Machine-learning estimates, not calculations

crystal, theory, work of separation [J/m²]
hexagonal dysprosium(10-11)/hexagonal tantalum disilicide (10-11) interface, estimated r2SCAN+rVV10, 3.28
Fd-3m LuIr2(111) on P63/mmc C(0001), estimated r2SCAN+rVV10, 0.94